1. amorphous In0.81Ga0.12Sn0.07O1.53: ML-r2SCAN+rVV10 (remark: a learned potential made the glass) Young's modulus 111 GPa
2. amorphous Ta0.9Al0.1O2.4: ML-r2SCAN+rVV10 (remark: a learned potential made the glass) Young's modulus 91 GPa
3. amorphous Ba93Zr7 oxide: ML-r2SCAN+rVV10 (remark: a learned potential made the glass) Young's modulus 38.6 GPa
4. amorphous Zn0.39Ge0.27Al0.19Mg0.15O1.365: ML-r2SCAN+rVV10 (remark: a learned potential made the glass) Young's modulus 97 GPa
5. amorphous La0.45Ti0.32Zr0.23O1.775: ML-r2SCAN+rVV10 (remark: a learned potential made the glass) Young's modulus 100 GPa
6. amorphous Mo–O (80 at.% Mo and 20 at.% O, ρ = 2.310 g/cm³): ML-r2SCAN+rVV10 (remark: a learned potential made the glass) Young's modulus 187 GPa
7. amorphous Cu61B22Ta17: ML-r²SCAN (remark: a learned potential made the glass; the modulus is about 15% above a fully relaxed glass's) Young's modulus 135 GPa
8. amorphous Zn0.76Ga0.15Al0.09O1.12: ML-r2SCAN+rVV10 (remark: a learned potential made the glass) Young's modulus 93 GPa
9. amorphous Sn41In30Zn22W7 oxide: ML-r2SCAN+rVV10 (remark: a learned potential made the glass) Young's modulus 109 GPa
10. amorphous Ta0.07Sb0.2Se0.45S0.28: ML-r2SCAN+rVV10 (remark: a learned potential made the glass) Young's modulus 19.2 GPa
11. amorphous Sn0.65In0.19Zn0.16O1.75: ML-r2SCAN+rVV10 (remark: a learned potential made the glass) Young's modulus 121 GPa
12. amorphous Si–B–H (10 at.% Si, 78 at.% B and 12 at.% H, ρ = 1.802 g/cm³): ML-r2SCAN+rVV10 (remark: a learned potential made the glass) Young's modulus 141 GPa
13. amorphous Ti0.39Si0.3H0.31 (ρ = 2.522 g/cm³): ML-r2SCAN+rVV10 (remark: a learned potential made the glass) Young's modulus 163 GPa
14. amorphous Al0.51Y0.49O1.5: ML-r2SCAN+rVV10 (remark: a learned potential made the glass) Young's modulus 121 GPa
15. amorphous Zr35Hf33Al27Y5 oxide: ML-r2SCAN+rVV10 (remark: a learned potential made the glass) Young's modulus 144 GPa
16. amorphous Ga44Zr35Te21: ML-r2SCAN+rVV10 (remark: a learned potential made the glass) Young's modulus 78 GPa
17. amorphous SiTaOxNy (Si:Ta = 91:9, O:N = 32:68): ML-r2SCAN+rVV10 (remark: a learned potential made the glass) Young's modulus 191 GPa
18. amorphous Ge0.39As0.16Te0.28Se0.17: ML-r2SCAN+rVV10 (remark: a learned potential made the glass) Young's modulus 27.8 GPa
19. amorphous Al0.69Li0.21Si0.1O1.34: ML-r2SCAN+rVV10 (remark: a learned potential made the glass) Young's modulus 123 GPa
20. amorphous AlHfOxNy (Al:Hf = 79:21, O:N = 55:45): ML-r2SCAN+rVV10 (remark: a learned potential made the glass) Young's modulus 182 GPa
21. amorphous Nb52Si29Ti19 oxide: ML-r2SCAN+rVV10 (remark: a learned potential made the glass) Young's modulus 69 GPa
22. amorphous Co72Al22C6: ML-r²SCAN (remark: a learned potential made the glass; the modulus is about 15% above a fully relaxed glass's) Young's modulus 155 GPa
23. amorphous LaAlOxNy (La:Al = 84:16, O:N = 49:51): ML-r2SCAN+rVV10 (remark: a learned potential made the glass) Young's modulus 73 GPa
24. amorphous SiYOxNy (Si:Y = 77:23, O:N = 26:74): ML-r2SCAN+rVV10 (remark: a learned potential made the glass) Young's modulus 172 GPa
25. amorphous In0.69W0.19Zn0.12O1.725: ML-r2SCAN+rVV10 (remark: a learned potential made the glass) Young's modulus 91 GPa
26. amorphous Si0.67Na0.22B0.11O1.615: ML-r2SCAN+rVV10 (remark: a learned potential made the glass) Young's modulus 50.6 GPa
27. amorphous Ta0.57Zr0.43: ML-r²SCAN (remark: a learned potential made the glass; the modulus is about 15% above a fully relaxed glass's) Young's modulus 90 GPa
28. amorphous Zn0.42Sn0.32Ga0.26O1.45: ML-r2SCAN+rVV10 (remark: a learned potential made the glass) Young's modulus 113 GPa
29. amorphous B0.1C0.78S0.12 (ρ = 2.917 g/cm³): ML-r2SCAN+rVV10 (remark: a learned potential made the glass) Young's modulus 484 GPa
30. amorphous Ni82Ta4P5Al9: ML-r²SCAN (remark: a learned potential made the glass; the modulus is about 15% above a fully relaxed glass's) Young's modulus 127 GPa
31. amorphous Ag0.78Ge0.05Sb0.06Te0.11: ML-r2SCAN+rVV10 (remark: a learned potential made the glass) Young's modulus 48.1 GPa
32. amorphous Ge0.46Zn0.33Sn0.21O1.67: ML-r2SCAN+rVV10 (remark: a learned potential made the glass) Young's modulus 86 GPa